- BaPd (010)/Mg3P2 (110) interface: ML-r²SCAN+rVV10 (remark: this method failed a lab check) work of separation 0.98 J/m²
- double perovskite MoCoBa2O6(110), from the bulk band edges: ML-r²SCAN+U ionization potential 5.80 eV